ML-HSE06 gives the samarium aluminum oxide SmAlO₃ (space group C2) (remark: 4f levels left out) an estimated band gap of 5.79 eV.
ML-HSE06 predicts that ZnSiF₆ (space group Fm3̄m) has an estimated band gap of 8.43 eV.